Surrogate-model predictions

According to estimated r²SCAN+rVV10, a Cmcm ZrSi2(010)/P3121 Te(10-10) stack (remark: this method failed a lab check: work of separation) has an interface separation energy of 2.3 J m⁻².